Surrogate-model predictions (not first-principles results).

1. film of Bi$_{2}$Se$_{3}$O$_{10}$(100) [C2/c] on NaTmS$_{2}$(0001) [R$\bar{3}$m]: ML-r2SCAN+rVV10 with HSE06 band edges (remark: 4f levels left out) valence-band offset (Bi$_{2}$Se$_{3}$O$_{10}$ minus NaTmS$_{2}$) -3.38 eV
2. R-3 CaSnO3(01-12) on F-43m LiZnN(110): ML-r2SCAN+rVV10 with HSE06 band edges valence-band offset (CaSnO$_{3}$ minus LiZnN) -2.81 eV
3. Fm-3m PbTe(111) on R-3m RbLaSe2(0001): ML-r2SCAN+rVV10 with HSE06 band edges valence-band offset (PbTe minus RbLaSe$_{2}$) 1.14 eV
4. Pna21 MgGeN2(010) on Cmc21 Ca3Ti2O7(110): ML-r2SCAN+rVV10 with HSE06 band edges valence-band offset (MgGeN$_{2}$ minus Ca$_{3}$Ti$_{2}$O$_{7}$) 1.37 eV
5. film of CuAlO$_{2}$(01$\bar{1}$2) [R$\bar{3}$m] on RbTbS$_{2}$(10$\bar{1}$4) [R$\bar{3}$m]: ML-r2SCAN+rVV10 with HSE06 band edges (remark: 4f levels left out) valence-band offset (CuAlO$_{2}$ minus RbTbS$_{2}$) 0.02 eV
6. film of WSe$_{2}$(0001) [P6$_{3}$/mmc] on Sb$_{2}$Se$_{3}$(100) [Pnma]: ML-r2SCAN+rVV10 with HSE06 band edges valence-band offset (WSe$_{2}$ minus Sb$_{2}$Se$_{3}$) 0.32 eV
7. P-3m1 Li2CeP2(0001) on I4/mmm Dy2O2Te(103): ML-r2SCAN+rVV10 with HSE06 band edges (remark: 4f levels left out) valence-band offset (Li$_{2}$CeP$_{2}$ minus Dy$_{2}$O$_{2}$Te) -0.34 eV
8. F-43m TiCoSb(100) on P4mm BaTiO3(100): ML-r2SCAN+rVV10 with HSE06 band edges valence-band offset (TiCoSb minus BaTiO$_{3}$) 2.40 eV
9. film of GaAs(110) [F$\bar{4}$3m] on RbYS$_{2}$(10$\bar{1}$4) [R$\bar{3}$m]: ML-r2SCAN+rVV10 with HSE06 band edges valence-band offset (GaAs minus RbYS$_{2}$) 1.36 eV
10. film of AgBr(100) [Fm$\bar{3}$m] on NdOCl(001) [P4/nmm]: ML-r2SCAN+rVV10 with HSE06 band edges (remark: 4f levels left out) valence-band offset (AgBr minus NdOCl) 1.94 eV
11. film of ZnSe$_{2}$(100) [Pa$\bar{3}$] on Ca$_{3}$BN$_{3}$(110) [P4/mmm]: ML-r2SCAN+rVV10 with HSE06 band edges valence-band offset (ZnSe$_{2}$ minus Ca$_{3}$BN$_{3}$) -0.53 eV
12. film of SrSe(100) [Fm$\bar{3}$m] on InP(110) [F$\bar{4}$3m]: ML-r2SCAN+rVV10 with HSE06 band edges valence-band offset (SrSe minus InP) -0.45 eV
13. film of SrO(100) [Fm$\bar{3}$m] on Cu$_{3}$VSe$_{4}$(100) [P$\bar{4}$3m]: ML-r2SCAN+rVV10 with HSE06 band edges valence-band offset (SrO minus Cu$_{3}$VSe$_{4}$) -0.74 eV
14. film of Bi$_{4}$Si$_{3}$O$_{12}$(110) [I$\bar{4}$3d] on GeF$_{2}$(011) [P2$_{1}$2$_{1}$2$_{1}$], lattice match 2: ML-r2SCAN+rVV10 with HSE06 band edges valence-band offset (Bi$_{4}$Si$_{3}$O$_{12}$ minus GeF$_{2}$) -0.60 eV
15. film of Sr$_{2}$Ta$_{2}$O$_{7}$(010) [Cmcm] on Ca$_{3}$AsN(110) [Pnma]: ML-r2SCAN+rVV10 with HSE06 band edges valence-band offset (Sr$_{2}$Ta$_{2}$O$_{7}$ minus Ca$_{3}$AsN) -4.23 eV
16. film of Gd$_{3}$GaO$_{6}$(110) [Cmc2$_{1}$] on HfO$_{2}$(100) [Pca2$_{1}$]: ML-r2SCAN+rVV10 with HSE06 band edges (remark: 4f levels left out) valence-band offset (Gd$_{3}$GaO$_{6}$ minus HfO$_{2}$) 0.84 eV
17. film of GaN(110) [F$\bar{4}$3m] on Li$_{2}$S(110) [Fm$\bar{3}$m]: ML-r2SCAN+rVV10 with HSE06 band edges valence-band offset (GaN minus Li$_{2}$S) 0.13 eV
18. I-42d ZnSnP2(100) on P63/mmc MoSe2(0001): ML-r2SCAN+rVV10 with HSE06 band edges valence-band offset (ZnSnP$_{2}$ minus MoSe$_{2}$) -0.12 eV
19. film of K$_{3}$As(0001) [P6$_{3}$/mmc] on MoSe$_{2}$(0001) [P6$_{3}$/mmc]: ML-r2SCAN+rVV10 with HSE06 band edges valence-band offset (K$_{3}$As minus MoSe$_{2}$) 0.83 eV
20. film of Bi$_{2}$O$_{2}$Te(112) [I4/mmm] on La$_{4}$Ti$_{3}$O$_{12}$(0001) [R$\bar{3}$]: ML-r2SCAN+rVV10 with HSE06 band edges valence-band offset (Bi$_{2}$O$_{2}$Te minus La$_{4}$Ti$_{3}$O$_{12}$) 2.69 eV
21. film of Bi$_{2}$GeO$_{5}$(100) [Cmc2$_{1}$] on Ba$_{3}$SiO$_{5}$(112) [I4/mcm]: ML-r2SCAN+rVV10 with HSE06 band edges valence-band offset (Bi$_{2}$GeO$_{5}$ minus Ba$_{3}$SiO$_{5}$) -1.94 eV
22. Pm-3m Ca3SnO(100) on I-4 ZnIn2Te4(100): ML-r2SCAN+rVV10 with HSE06 band edges valence-band offset (Ca$_{3}$SnO minus ZnIn$_{2}$Te$_{4}$) 1.37 eV
23. film of HgF$_{2}$(100) [Fm$\bar{3}$m] on TaON(100) [P2$_{1}$/c]: ML-r2SCAN+rVV10 with HSE06 band edges valence-band offset (HgF$_{2}$ minus TaON) -1.32 eV
24. film of AgInSe$_{2}$(101) [I$\bar{4}$2d] on TlInTe$_{2}$(110) [I4/mcm]: ML-r2SCAN+rVV10 with HSE06 band edges valence-band offset (AgInSe$_{2}$ minus TlInTe$_{2}$) -0.61 eV
25. film of NaHoS$_{2}$(10$\bar{1}$4) [R$\bar{3}$m] on CaAgAs(10$\bar{1}$0) [P$\bar{6}$2m], lattice match 2: ML-r2SCAN+rVV10 with HSE06 band edges (remark: 4f levels left out) valence-band offset (NaHoS$_{2}$ minus CaAgAs) -2.78 eV
26. film of RbBr(100) [Fm$\bar{3}$m] on GeTe(100) [Fm$\bar{3}$m]: ML-r2SCAN+rVV10 with HSE06 band edges valence-band offset (RbBr minus GeTe) -2.72 eV
27. film of Zn$_{2}$SnO$_{4}$(101) [Imma] [spinel (111)] on Te$_{2}$O$_{5}$(001) [P2$_{1}$]: ML-r2SCAN+rVV10 with HSE06 band edges valence-band offset (Zn$_{2}$SnO$_{4}$ minus Te$_{2}$O$_{5}$) 1.27 eV
28. film of Sr$_{3}$P$_{2}$O$_{8}$(0001) [R$\bar{3}$m] on CaZn$_{2}$P$_{2}$(0001) [P$\bar{3}$m1]: ML-r2SCAN+rVV10 with HSE06 band edges valence-band offset (Sr$_{3}$P$_{2}$O$_{8}$ minus CaZn$_{2}$P$_{2}$) -2.93 eV
29. R-3m RbTbSe2(0001) on R-3m RbLaO2(0001), fit 3: ML-r2SCAN+rVV10 with HSE06 band edges (remark: 4f levels left out) valence-band offset (RbTbSe$_{2}$ minus RbLaO$_{2}$) 0.94 eV
30. P63/mmc MoTe2(0001) on P2/c GdTaO4(11-1): ML-r2SCAN+rVV10 with HSE06 band edges (remark: 4f levels left out) valence-band offset (MoTe$_{2}$ minus GdTaO$_{4}$) 2.77 eV
31. R-3 CaSnO3(0001) on R-3c Ga2Te3(0001): ML-r2SCAN+rVV10 with HSE06 band edges valence-band offset (CaSnO$_{3}$ minus Ga$_{2}$Te$_{3}$) -1.54 eV
32. film of KCl(100) [Fm$\bar{3}$m] on WSe$_{2}$(0001) [P6$_{3}$/mmc]: ML-r2SCAN+rVV10 with HSE06 band edges valence-band offset (KCl minus WSe$_{2}$) -2.20 eV